These calculated values have been blurred a little, so none is exact.

Going by approximate HSE, the metastable triple acceptor level (2−/3−) above E_v for a vacancy of Hf next to interstitial H in HfO2 (Pca21) should be 1.26 eV.
Approximate r²SCAN | S in place of Ge or Si at the interface of Si0.5Ge0.5 on Si(111) (1.95×10¹⁴ per cm²) (remark: the alloy is an ordered stand-in) | total energy with the impurity replacing Si in the interior of Si minus that with it at the main interface site | about 0.08 eV
When diffusion of the Cl_F-V_F complex in fluorite-type CaF2 (+1 charge state) is treated with approximate r²SCAN, the highest saddle-point energy for solute jumps is about 0.0 eV.
Approximate r²SCAN | Be in the Ti matrix (T = 500 K) | segregation energy at the most favorable site | -0.5 eV
The approximate r2SCAN with HSE06 band edges value of the Schottky barrier Φ_p for a Ti2AlC contact on InGaP2(110) (remark: this method failed a lab check: a barrier's change between two contacts on one III–V crystal; this method failed a lab check: a barrier's change between two nitrides or other such compounds on Si or Ge) is 1.05 eV.
Checked the approximate r²SCAN segregation energy at the most favorable site for Mo in Rh at 500 K and got about -0.42 eV.
As for Br as an interstitial at the interface of Ge on Si(110) (1.59×10¹⁴ per cm²) (remark: another sort of site lies lower), the relative energy of an interstitial in bulk silicon (main interface site as zero) with approximate r²SCAN comes out at 0.33 eV.
Based on approximate HSE, the change in band lineup (In0.25Ga0.75As minus GaAs) for a substitutional Fe impurity (Ga or In site) at the In0.25Ga0.75As/GaAs(001) interface (1.56×10¹⁴ per cm²) is estimated at 0.01 eV.
The approximate HSE06 + spin-orbit coupling data give the E_seg relative to the bulk for substitutional Al on Si site 2 (2 Ge and 2 Si neighbors) in layer 2 of the a-Ti0.50(Si,Ge)0.50/Si0.5Ge0.5 interface (sample 3) as about -0.65 eV.
At the approximate r2SCAN+rVV10 with HSE06 band edges level, the VBO (SiH − In2Se3-oct) for a bilayer with In2Se3-oct on top of SiH (remark: unreliable, as it has next to no gap; this method failed a lab check: barrier for holes) is about 1.61 eV.
Next is an O vacancy complexed with a F-for-O substitution in corundum (Al2O3), where approximate HSE puts the binding energy (neutral defects, positive means attraction) at about 1.74 eV.
Property: binding energy (F_O[+] + V_Zr[+] -> (F_O–V_Zr)[2+], positive means attraction); system: a Zr vacancy complexed with a F-for-O substitution in zircon-type ZrSiO4 (remark: the host may rearrange around F_O–v_Zr(+2); a lower state of F_O–v_Zr(+2) may be missing; the host may rearrange around v_Zr(+1); a lower state of v_Zr(+1) may be missing); approximate r²SCAN value: 1.4 eV.
[approximate HSE] The binding energy (E_F at the CBM, positive means attraction) for an interstitial H atom complexed with an interstitial H atom in InP is about 2.27 eV.
For a C-for-O substitution complexed with a C-for-O substitution in α-quartz SiO2 (P3_221) (remark: the host may rearrange around C_O–C_O(+2)), the transition level (2+/0) above E_v expected from approximate HSE is about 2.09 eV.
If you need the E_rel (substitutional, Si atomic layer 2, main interface site = 0) for C in place of Ge or Si at the interface of Ge on Si(001) (1.69×10¹⁴ per cm²), approximate r²SCAN gives about 0.0 eV.
